At the ML-r²SCAN+rVV10 with HSE06 band edges level, P63/mmc MoS2(0001) on Pna21 MgGeN2(100) shows a valence band discontinuity ΔE_v (positive if higher in MoS2) of 0.80 eV.